# Surrogate-model predictions

At the ML-r²SCAN level, GeP12 (R-3) shows a shear modulus G of 17 GPa.
According to ML-r²SCAN, W12SiB35 (P1) has a shear modulus G of 233 GPa.